Estimates, from a fitted model

compound | ML-estimated linear thermal expansion coefficient [10⁻⁶/K]
Mg2ScNbO6 (R3): 8
Al0.08B0.92: 7.0
Zr3Sn0.8Ge0.2C2: 7.9
Sm0.8Yb0.2: 15
RbSrBr3: 35
NaGaS2: 16
ErTiBrO3: 10
Sm4Gd12Se13: 13